Neural-network predictions for possibly hypothetical materials (not simulated directly)

Calculations on amorphous Si79Mo21 oxynitride with 34% N with ML-r²SCAN+rVV10 (remark: a learned potential made the glass) yield a formation energy of -2.13 eV/atom. Calculations on LaAlO<sub>3</sub>(01-12) (R-3c)/Ca<sub>3</sub>Ti<sub>2</sub>O<sub>7</sub>(100) (Cmc2<sub>1</sub>), fit 2 with ML-r²SCAN+rVV10 with HSE06 band edges yield a valence offset (film less substrate) of 0.51 eV. With ML-r²SCAN+rVV10 with HSE06 band edges, we obtain for a CoGe(100) (C2/m) contact on SiC(110) (F-43m) (remark: this method failed a lab check) an electron barrier of 0.63 eV. Calculations on Cs<sub>2</sub>Se<sub>3</sub> [Cmc2<sub>1</sub>] with ML-r²SCAN and r²SCAN+rVV10 yield a static dielectric constant of 7.3. With ML-DFT (r2SCAN), we obtain for Sc<sub>5</sub>Hf<sub>2</sub>Ta<sub>3</sub>Ru<sub>10</sub> (001) [Immm] a surface energy of 2.58 J/m2. With ML-hybrid DFT (HSE06), we obtain for the (100) surface of C8H10Cl2CuN4O2 [C2/c] (from the bulk band edges) an ionization energy of 6.72 eV. With ML-r²SCAN+rVV10, we obtain for the PdS<sub>2</sub>(001) (Pbca)/CuGaS<sub>2</sub>(101) (I-42d) interface, fit 2 (remark: this method failed a lab check) a work of separation of 0.36 J/m². Calculations on a film of Sn<sub>4</sub>As<sub>3</sub> on GaN(10-10) with ML-r²SCAN with HSE06 band edges (remark: this method failed a lab check) yield an electron barrier of 0.92 eV.